Surrogate-model predictions (not first-principles results):

[ML-r2SCAN] GaRu8 (Cmmm), neutral Ru vacancy, Ru-rich: net moment change = -0.01 μB
[ML-r2SCAN] MoSb2 (C2/m): constant-volume specific heat (Cv, 298 K) = 0.210 J/g·K
[ML-r2SCAN shifted to the HSE06 gap] HfSnO4 (P1): Abbe's number = 39.6
[ML-r2SCAN] CaIr5 (P6/mmm): phonon free energy F_ph(600 K) = -192 meV/atom